ML-HSE06 + SOC gives the InxGa1−xSb (x = 0.1875)/In0.5Al0.5As0.75Sb0.25 heterojunction, (001) orientation, at the in-plane lattice constant of InP (remark: this method failed a lab check) a valence band offset of In0.1875Ga0.8125Sb with respect to In0.5Al0.5As0.75Sb0.25 of 0.86 eV.

ML-HSE06 + SOC gives Al0.875Ga0.125P0.8125Sb0.1875/Si on GaAs(001) (remark: this method failed a lab check) a valence band offset of Al0.875Ga0.125P0.8125Sb0.1875 with respect to Si of -0.28 eV.

ML-HSE06 + SOC predicts that ZnS0.125Te0.875/CdSe0.9375Te0.0625 on GaAs(110) (remark: this method failed a lab check) has a valence band offset of ZnS0.125Te0.875 with respect to CdSe0.9375Te0.0625 of 0.60 eV.

ML-HSE06 + SOC gives the aluminum nitride/In0.125Al0.5625Ga0.3125N heterojunction, (0001) orientation, at the in-plane lattice constant of AlN (remark: this method failed a lab check) a valence band offset of AlN with respect to In0.125Al0.5625Ga0.3125N of -0.63 eV.

ML-HSE06 + SOC predicts that the Si1−xGex (x = 0.875)/Si1−xSnx (x = 0.125) heterojunction, (001) orientation, at the in-plane lattice constant of Si0.71875Ge0.28125 (remark: this method failed a lab check) has a valence band offset of Si0.125Ge0.875 with respect to Si0.875Sn0.125 of 0.43 eV.

ML-HSE06 + SOC gives AlAs0.9375P0.0625/In0.125Ga0.875As on GaP(001) (remark: this method failed a lab check) a valence band offset of AlAs0.9375P0.0625 with respect to In0.125Ga0.875As of -0.70 eV.

ML-HSE06 + SOC gives the InxGa1−xAs (x = 0.4375)/AlAs1−xPx (x = 0.25) heterojunction, (110) orientation, at the in-plane lattice constant of GaAs (remark: this method failed a lab check) a valence band offset of In0.4375Ga0.5625As with respect to AlAs0.75P0.25 of 0.87 eV.

ML-HSE06 + SOC predicts that the InAs1−xSbx (x = 0.25)/Al0.5625Ga0.4375As0.375Sb0.625 heterojunction, (001) orientation, at the in-plane lattice constant of GaSb (remark: this method failed a lab check) has a valence band offset of InAs0.75Sb0.25 with respect to Al0.5625Ga0.4375As0.375Sb0.625 of 0.01 eV.

ML-HSE06 + SOC predicts that In0.1875Al0.125Ga0.6875As0.75P0.25/Zn0.8125Cd0.1875S0.5625Se0.4375 on GaAs(001) (remark: this method failed a lab check) has a valence band offset of In0.1875Al0.125Ga0.6875As0.75P0.25 with respect to Zn0.8125Cd0.1875S0.5625Se0.4375 of 1.03 eV.

ML-HSE06 + SOC gives the gallium arsenide/Al0.25Ga0.75As0.0625Sb0.9375 heterojunction, (001) orientation, at the in-plane lattice constant of In0.375Al0.625As (remark: this method failed a lab check) a valence band offset of GaAs with respect to Al0.25Ga0.75As0.0625Sb0.9375 of -0.64 eV.

ML-HSE06 + SOC gives the GaAs1−xPx (x = 0.125)/ZnxCd1−xSe (x = 0.8125) heterojunction, (110) orientation, at the in-plane lattice constant of Zn0.0625Cd0.9375S (remark: this method failed a lab check) a valence band offset of GaAs0.875P0.125 with respect to Zn0.8125Cd0.1875Se of 0.93 eV.

ML-HSE06 + SOC predicts that the In0.5Al0.5As0.8125Sb0.1875/Zn0.625Mg0.375Se0.5625Te0.4375 heterojunction, (110) orientation, at the in-plane lattice constant of InAs (remark: this method failed a lab check) has a valence band offset of In0.5Al0.5As0.8125Sb0.1875 with respect to Zn0.625Mg0.375Se0.5625Te0.4375 of 0.72 eV.

ML-HSE06 + SOC gives the AlxGa1−xSb (x = 0.375)/In0.5Al0.5As0.9375Sb0.0625 heterojunction, (001) orientation, at the in-plane lattice constant of InP (remark: this method failed a lab check) a valence band offset of Al0.375Ga0.625Sb with respect to In0.5Al0.5As0.9375Sb0.0625 of 0.90 eV.

ML-HSE06 + SOC predicts that the aluminum arsenide/InxGa1−xAs (x = 0.375) heterojunction, (001) orientation, at the in-plane lattice constant of GaP (remark: this method failed a lab check) has a valence band offset of AlAs with respect to In0.375Ga0.625As of -0.74 eV.

ML-HSE06 + SOC predicts that the Si0.5625Ge0.3125Sn0.125/AlxGa1−xAs (x = 0.3125) heterojunction, (001) orientation, at the in-plane lattice constant of Si0.75Ge0.25 (remark: this method failed a lab check) has a valence band offset of Si0.5625Ge0.3125Sn0.125 with respect to Al0.3125Ga0.6875As of 0.46 eV.

ML-HSE06 + SOC predicts that the gallium phosphide/GaAs1−xPx (x = 0.4375) heterojunction, (001) orientation, at the in-plane lattice constant of GaP (remark: this method failed a lab check) has a valence band offset of GaP with respect to GaAs0.5625P0.4375 of -0.44 eV.

ML-HSE06 + SOC gives In0.875Ga0.125As/InP on GaP(001) (remark: this method failed a lab check) a valence band offset of In0.875Ga0.125As with respect to InP of 0.62 eV.

ML-HSE06 + SOC gives In0.8125Al0.125Ga0.0625As/In0.875Ga0.125P on GaAs(001) (remark: this method failed a lab check) a valence band offset of In0.8125Al0.125Ga0.0625As with respect to In0.875Ga0.125P of 0.55 eV.

ML-HSE06 + SOC predicts that the In0.4375Ga0.5625As0.9375Sb0.0625/InxGa1−xAs (x = 0.8125) heterojunction, (001) orientation, at the in-plane lattice constant of InP (remark: this method failed a lab check) has a valence band offset of In0.4375Ga0.5625As0.9375Sb0.0625 with respect to In0.8125Ga0.1875As of 0.00 eV.

ML-HSE06 + SOC gives the In0.1875Al0.3125Ga0.5As/AlxGa1−xAs (x = 0.0625) heterojunction, (001) orientation, at the in-plane lattice constant of Si0.5Ge0.5 (remark: this method failed a lab check) a valence band offset of In0.1875Al0.3125Ga0.5As with respect to Al0.0625Ga0.9375As of -0.06 eV.

ML-HSE06 + SOC predicts that the AlxGa1−xAs (x = 0.75)/AlAs1−xSbx (x = 0.125) heterojunction, (110) orientation, at the in-plane lattice constant of GaAs0.5P0.5 (remark: this method failed a lab check) has a valence band offset of Al0.75Ga0.25As with respect to AlAs0.875Sb0.125 of -0.17 eV.

ML-HSE06 + SOC predicts that the In0.8125Ga0.1875As0.0625P0.9375/In0.5625Ga0.4375As0.8125Sb0.1875 heterojunction, (110) orientation, at the in-plane lattice constant of InP (remark: this method failed a lab check) has a valence band offset of In0.8125Ga0.1875As0.0625P0.9375 with respect to In0.5625Ga0.4375As0.8125Sb0.1875 of -0.66 eV.

ML-HSE06 + SOC predicts that the magnesium telluride/HgxCd1−xTe (x = 0.125) heterojunction, (110) orientation, at the in-plane lattice constant of CdTe (remark: this method failed a lab check) has a valence band offset of MgTe with respect to Hg0.125Cd0.875Te of -0.75 eV.

ML-HSE06 + SOC gives Al0.9375Ga0.0625As/In0.0625Al0.1875Ga0.75As0.875Sb0.125 on Al0.9375Ga0.0625As(001) (remark: this method failed a lab check) a valence band offset of Al0.9375Ga0.0625As with respect to In0.0625Al0.1875Ga0.75As0.875Sb0.125 of -0.69 eV.